We used a machine-learned model to estimate what the named method would give for every value below; these are not calculations or measurements. Some random noise has been added.

What does ML-predicted HSE06 give for the interstitial binding energy (relative to the existing neutral cluster and a distant neutral interstitial, positive if bound) of H at an interstitial site trapped by the vacancy-centred In3V cluster in Si? 2.1 eV.
The attachment energy (one extra neutral interstitial joining a neutral cluster, positive if bound) that ML-predicted HSE06 assigns to the defect in silicon made by adding the Pt_i defect to a cluster of two Sn substituted next to a vacancy is 3.3 eV.
Entry for N at an interstitial site trapped by a vacancy decorated with two B on adjacent substitutional sites in Ge: ML-predicted HSE06 interstitial detachment energy (cost of moving the added interstitial far from the cluster, all species neutral) = 3.54 eV.
For SiGe (F-43m) with one Re atom in place of a host Si atom sitting right next to an interstitial Al atom, we find the ML-predicted HSE06 neutral-state binding energy to be about 2.3 eV.
At the ML-predicted HSE06 level, the binding energy for the 1NN complex of W at an interstitial site with one Al atom in place of a host Ge atom in SiGe (F-43m) (remark: all defects neutral) is 1.16 eV.
ML-predicted HSE06 puts the interstitial trapping energy for a dopant-vacancy complex of composition In3V in germanium with an extra Co atom between lattice sites attached (remark: all defects neutral) at about 1.34 eV.
For a system consisting of an interstitial F atom and O at a site normally held by Si in adjacent positions in the SiGe (F-43m) lattice (remark: all defects neutral), the ML-predicted HSE06 binding energy is about 2.1 eV.
The ML-predicted HSE06 data give the defect-pair binding energy for one Sb atom in place of a host Ge atom directly beside the P_Si substitutional defect in SiGe (remark: all defects neutral) as about 0.55 eV.
Method: ML-predicted HSE06; property: neutral-pair binding energy; structure: the nearest-neighbour pair of one Au atom in place of a host Si atom and the Ti interstitial in silicon; value: about 2.30 eV.
For interstitial F and the S-on-Si substitution on neighbouring sites in SiGe, the neutral-state binding energy expected from ML-predicted HSE06 is about 1.08 eV.
Turning to a monovacancy with two In substituted in its first shell in silicon after capturing interstitial Nb, the ML-predicted HSE06 neutral-interstitial binding energy amounts to 1.2 eV.
The binding energy for a defect pair in Ge with Co substituting for Ge next to interstitial Ta (remark: all defects neutral), according to ML-predicted HSE06, is 2.4 eV.
Going by ML-predicted HSE06, the pair binding strength (energy by which the neutral pair lies below its separate neutral constituents) for a complex of substitutional Fe and the Ag interstitial at nearest-neighbour separation in silicon should be 2.54 eV.
